Rough figures, taken from calculations and perturbed at random

## rutile germanium(IV) oxide, V_Ge-F_O
approximate HSE06 results
remark: F_O–v_Ge can rearrange into a lower defect; v_Ge(-4) may not be converged; v_Ge can rearrange into a lower defect
E_bind (Fermi energy at the conduction band edge, energy cost of separating the pair): 3.16 eV

## wurtzite AlN in P63mc, Li on Al's site next to Zn on Al's site
approximate HSE06 results
E_bind (Li_Al^2- + Zn_Al^- ⇌ (Li_Al-Zn_Al)^3-, energy cost of separating the pair): -1.16 eV

## C in Fd-3m, Mg on C's site next to P on C's site
approximate HSE06 results
E_bind (Mg_C^2- + P_C^+ ⇌ (Mg_C-P_C)^-, energy cost of separating the pair): 1.47 eV

## gallium mononitride, F_i-Sc_Ga
approximate HSE06 results
remark: Sc_Ga–F_i can rearrange into a lower defect; F_i can rearrange into a lower defect
E_bind (neutral defects, energy cost of separating the pair): 0.5 eV

## monoclinic hafnium zirconate in Pc, W_Hf-C_O, chemically ordered alloy
approximate HSE06 results
remark: the host may rearrange around C_O–W_Hf(+6); C_O–W_Hf(+6) may not be converged; the host may rearrange around C_O(+4)
E_bind (C_O^4+ + W_Hf^2+ ⇌ (C_O-W_Hf)^6+, energy cost of separating the pair): 0.11 eV

## monoclinic hafnium(IV) oxide in P2_1/c, O_i-O_i
approximate HSE06 results
E_bind (O_i^0 + O_i^+ ⇌ (O_i-O_i)^+, energy cost of separating the pair): 0.13 eV

## monoclinic indium gallium zinc oxide in P2/m, W_In-N_O, chemically ordered alloy
approximate HSE06 results
E_bind (N_O^0 + W_In^2+ ⇌ (N_O-W_In)^2+, energy cost of separating the pair): 1.38 eV

## 4H-carborundum, Si_C-Al_Si
approximate HSE06 results
E_bind (neutral defects, energy cost of separating the pair): 0.61 eV

## gallium monoarsenide, Se_As-Cu_Ga
approximate HSE06 results
E_bind (neutral defects, energy cost of separating the pair): 1.99 eV

## alpha-aluminum(III) oxide in R-3c, H_i-La_Al
approximate HSE06 results
remark: the host may rearrange around La_Al–H_i(+3)
E_bind (Fermi energy at the valence band edge, energy cost of separating the pair): 0.16 eV

## diamond cubic Si in Fd-3m, Bi on Si's site next to S on Si's site
approximate HSE06 results
E_bind (Bi_Si^+ + S_Si^0 ⇌ (Bi_Si-S_Si)^+, energy cost of separating the pair): 1.37 eV

## cubic scandium sesquioxide, H_i-Si_Sc
approximate HSE06 results
E_bind (Si_Sc^+ + H_i^+ ⇌ (Si_Sc-H_i)^2+, energy cost of separating the pair): 0.49 eV

## zinc monoxide, In_Zn-In_Zn
approximate HSE06 results
E_bind (neutral defects, energy cost of separating the pair): 0.09 eV

## fluorite calcium difluoride, F_i-O_F
approximate HSE06 results
E_bind (neutral defects, energy cost of separating the pair): 2.27 eV

## beta-trisilicon tetranitride, O_N-O_N
approximate HSE06 results
remark: some electrons of O_N–O_N(-3) may be the host's own; the host may rearrange around O_N(-1)
E_bind (O_N^- + O_N^- + e⁻ ⇌ (O_N-O_N)^3-, energy cost of separating the pair): 0.74 eV

## alpha-quartz silicon(IV) oxide, V_Si-Zr_Si
approximate HSE06 results
remark: Zr_Si–v_Si can rearrange into a lower defect
E_bind (Fermi energy at mid-gap, energy cost of separating the pair): 3.91 eV